Machine-learning estimates, not calculations

LaCu2(10-11) grown on Xe(111) / estimated r2SCAN+rVV10 (remark: this method failed a lab check: work of separation) / interfacial work of separation 0.2 J/m2
BaO-terminated BaSnO3(001)–Pt(111) interface / estimated r2SCAN+rVV10 (remark: this method failed a lab check: a work of adhesion's change between two substrates) / interfacial work of separation 0.9 J/m2
Fm-3m Al(100) on P63/mmc ZrNi3(10-10) / estimated r2SCAN+rVV10 / interfacial work of separation 4 J/m2
tetragonal MoO2(100) grown on GeSe(100) / estimated r2SCAN+rVV10 (remark: this method failed a lab check: work of separation) / interfacial work of separation 0.4 J/m2
MnPt(001) grown on MnTe(10-10) / estimated r2SCAN+rVV10 (remark: this method failed a lab check: work of separation) / interfacial work of separation 1.5 J/m2
BeO(11−20)–Ir(001) interface / estimated r2SCAN+rVV10 (remark: this method failed a lab check: a work of adhesion's change between two substrates) / interfacial work of separation 1.1 J/m2
Ti6O(10-10) grown on Nb5N6(0001) / estimated r2SCAN+rVV10 / interfacial work of separation 5.2 J/m2
NiSi(011)–Ag(001) interface / estimated r2SCAN+rVV10 (remark: this method has passed no lab check, and failed one on pairs that react) / interfacial work of separation 2.2 J/m2
TlBr(100) grown on RbI(100) / estimated r2SCAN+rVV10 / interfacial work of separation 0.2 J/m2
ZrGeTe4(010) grown on Bi2Al4O9(010) / estimated r2SCAN+rVV10 / interfacial work of separation 0.2 J/m2
NaTmS2(10-14) grown on Sr2Si(010) / estimated r2SCAN+rVV10 / interfacial work of separation 1 J/m2
Nb5Se4(100) grown on MgWO4(010) / estimated r2SCAN+rVV10 (remark: this method failed a lab check: work of separation) / interfacial work of separation 0.2 J/m2